We used a machine-learned model to estimate what the named method would give for every value below; these are not calculations or measurements. Some random noise has been added.

When the Ag3Sn/Si(001) heterointerface hosting interstitial Ru (remark: an idealized interface) is treated with estimated r2SCAN, the segregation energy per atom (most stable interface position minus a position inside the semiconductor) is about -1.49 eV.
We report the estimated r2SCAN interface segregation energy for an extra H atom between lattice sites at the interface that Si(110) forms with V (remark: an idealized interface) as about -1.1 eV.
In this work, the dopant segregation energy for substitutional C located at the Si(001)/HfN (rock salt) boundary (remark: an idealized interface) at the estimated r2SCAN level is -0.2 eV.
For an interface between ScNiSi (relaxed from COD 1523283) and Si(001) containing the Ti interstitial (remark: an idealized interface), the segregation energy (final minus initial energy as the dopant leaves the semiconductor interior for the best interface site) at the estimated r2SCAN level of theory is about -1.5 eV.
The estimated r2SCAN value of the minimum segregation energy (interface minus semiconductor interior, at the most favourable site) for one Ta atom in an interstitial position at the interface that Si(001) forms with NbAl3 (D022) (remark: an idealized interface) is about -2.5 eV.
For the Sn-on-Si substitution located at the Si(110)/ScAg boundary (remark: an idealized interface), the estimated r2SCAN segregation energy (minimum dopant energy over interface sites minus its energy within the semiconductor) is -0.5 eV.
If you need the interfacial segregation energy for one W atom in an interstitial position sitting between the HfSn (relaxed from COD 2310242) film and the Si(001) surface (remark: an idealized interface), estimated r2SCAN gives -2.9 eV.
The estimated r2SCAN number for the interface segregation energy of amorphous Al0.8Y0.2O1.5 on Ge(001) with an interstitial B atom at the interface (remark: an idealized interface; a learned potential made the glass) is -1.86 eV.
Result for S on the Si sublattice in the interfacial region of TiGe2/Si(111) (remark: an idealized interface), estimated r2SCAN level, segregation energy (minimum dopant energy over interface sites minus its energy within the semiconductor): -2.20 eV.
